Task: estimate the ML-r2SCAN result for Er2BiSe2 (I4/mmm).
Answer: second-order elastic constant C33 119 GPa

Q: What does ML-r2SCAN+rVV10 give for Cd5Si3Te2Se9 (C2/c)?
A: The second-order elastic constant C33 is 55 GPa.

Task: estimate the ML-r2SCAN+rVV10 result for Cs2Na2CuAgSb2 (P2/m).
Answer: second-order elastic constant C33 35 GPa

Task: estimate the ML-r2SCAN result for Ti4IrCu2U (R-3m).
Answer: second-order elastic constant C33 221 GPa